# Machine-learning estimates

## YAlAu$_{4}$Ga$_{2}$ in R-3m, #166
ML-r2SCAN meta-GGA results
predicted energy band gap: 0.0 eV

## Sr$_{6}$Co$_{5}$O$_{15}$ in R32, #155
ML-r2SCAN meta-GGA results
predicted energy band gap: 0.5 eV

## C13H16Cl4O5 in Cc
ML-r2SCAN+rVV10 results
predicted energy band gap: 4.0 eV

## Nb$_{10}$RhPd$_{5}$ in I422, #97
ML-r2SCAN meta-GGA results
predicted energy band gap: 0.0 eV

## AgIrPdGa in I-4m2, #119
ML-r2SCAN meta-GGA results
predicted energy band gap: 0.0 eV

## LiBiSeI$_{2}$ in P3m1, #156
ML-rev-vdW-DF2 results
predicted energy band gap: 1.3 eV

## Sn$_{7}$Ta$_{3}$N$_{12}$ in P6$_{3}$/mcm, #193
ML-r2SCAN meta-GGA results
predicted energy band gap: 0.0 eV

## Mg$_{3}$CdS$_{4}$ in R-3m, #166
ML-r2SCAN+rVV10 results
predicted energy band gap: 2.4 eV